Estimates, from a fitted model

For each compound: ML-estimated band gap [eV]; ML-estimated melting point [kelvin]; ML-estimated static dielectric constant; ML-estimated highest zone-center phonon frequency [cm-1]; ML-estimated volume per atom [Å³]
MnKRhO4, 1.09, 1455, 9.4, 703, 13.7
Cd0.3Ga0.8Sb0.7Te0.2, 0.72, 928, 15.2, 231, 29
Rb0.9Na0.1HS, 4.03, 598, 6.6, 2235, 24
Na9SbTe6, 1.56, 946, 11.0, 203, 31
Sc8Bi2O15, 3.62, 2070, 26.2, 713, 12.4
KYO2, 6.05, 2234, 11.9, 468, 15.9
Ce1.54As0.46Se2.35S0.65, 1.48, 1574, 20.2, 271, 26
Cu2W2O7, 1.98, 1213, 16.1, 906, 12.3